Surrogate-model predictions

## In$_{4}$Se$_{3}$(010) (Pnnm)/InP(110) (F$\bar{4}$3m) interface
ML-estimated r2SCAN+rVV10 results
ideal work of separation: 0.5 J/m²

## MgB$_{2}$(10$\bar{1}$1) (P6/mmm)/GeSe(100) (Pnma) interface
ML-estimated r2SCAN+rVV10 results
remark: this method failed a lab check: work of separation
ideal work of separation: 0.98 J/m²

## R-3m NaHoS2(0001) on R-3m KPrTe2(0001)
ML-estimated r2SCAN+rVV10 results
ideal work of separation: 0.81 J/m²

## P6/mmm TiB2(10-11) on C2/m CuAl(001)
ML-estimated r2SCAN+rVV10 results
ideal work of separation: 2.7 J/m²

## P63/mmc Zn(0001) on P-3m1 SiTe2(01-11)
ML-estimated r2SCAN+rVV10 results
ideal work of separation: 0.54 J/m²

## TiGa$_{3}$(001) (I4/mmm)/ScSe(100) (Fm$\bar{3}$m) interface
ML-estimated r2SCAN+rVV10 results
ideal work of separation: 2.15 J/m²

## Ta$_{2}$O$_{5}$(100) (B-type pentoxide structure) covered by Ti(0001)
ML-estimated r2SCAN+rVV10 results
remark: this method failed a lab check: a work of adhesion's change between two substrates
ideal work of separation: 3.37 J/m²

## Ti$_{6}$O(0001) (P$\bar{3}$1c)/TiTe$_{2}$(0001) (P$\bar{3}$m1) interface
ML-estimated r2SCAN+rVV10 results
ideal work of separation: 2.13 J/m²

## WC(11$\bar{2}$0) (P$\bar{6}$m2)/MoN(11$\bar{2}$0) (P6$_{3}$mc) interface
ML-estimated r2SCAN+rVV10 results
ideal work of separation: 5.91 J/m²

## R-3m NaYS2(10-11) on F-43m GaP(110)
ML-estimated r2SCAN+rVV10 results
ideal work of separation: 0.62 J/m²

## I41md TaP(001) on Immm LiC(101)
ML-estimated r2SCAN+rVV10 results
remark: this method failed a lab check: work of separation
ideal work of separation: 3.16 J/m²

## SnS(100) (Pnma)/YOF(0001) (R$\bar{3}$m) interface
ML-estimated r2SCAN+rVV10 results
ideal work of separation: 0.33 J/m²